A fitted model's guesses for real and hypothetical materials

[ML-DFT (r2SCAN)] Cs2SnTe5 (space group I4/mcm), (100) surface: surface energy = 0.15 J/m²
[ML-DFT (r2SCAN)] Nb3Y/a-HfO2, with 2 O/nm² at the interface (remark: a learned potential made the glass): unrelaxed work of separation = 3.53 J/m²
[ML-r2SCAN with HSE06's shift] amorphous Al0.52Zn0.41Y0.07O1.29 (remark: a learned potential made the glass; this method failed a lab check): estimated band gap energy by the Tauc method = 3.91 eV
[ML-r2SCAN+U] monoclinic F6GaInTi (space group C2, #5): E_form = -2.83 eV per atom
[ML-HSE06 + spin-orbit coupling] In0.375Al0.375Ga0.25As0.8125P0.1875/InGaP (In content 87.5%) interface, (001) orientation, at the in-plane lattice constant of InP (remark: this method failed a lab check): conduction band lineup (In0.875Ga0.125P measured from In0.375Al0.375Ga0.25As0.8125P0.1875) = -0.16 eV
[ML-DFT (r2SCAN)] Mo0.52Bi0.33Nb0.15 glass (remark: a learned potential made the glass): energy of formation from the elements = 0.38 eV per atom
[ML-DFT (r2SCAN)] triclinic KLa2LiO6Pd2 (space group P1, #1), at 300 K: isotope-pure lattice thermal conductivity (LTC) = 2.60 W/mK
[ML-r2SCAN with HSE06 band edges] Tb3CuSiSe7 (space group P63), Zr on Tb's site, in the growth that favours it most (remark: further charges may be stable): E_form (E_F at midgap) = 0.85 eV